Estimates from a network trained on simulations for materials that may not exist:

formula; symmetry; method; result
Y6MnGa6Pd6Ru3; Amm2; ML-DFT (r2SCAN); ρ0λ along the best axis 18 ×10⁻¹⁶ Ω m²
AlPaScBa2Sb5; P2_1, no. 4; ML-r2SCAN+rVV10 shifted to the HSE06 gap; refractive-index anisotropy at 589 nm 0.5
HgLiO2; C2/m, no. 12; ML-DFT (r2SCAN); estimated minimum direct energy gap 1.3 eV
CrPtGeO6; P4_2nm, no. 102; ML-DFT (r2SCAN); d(log moment)/d(log volume) 0.9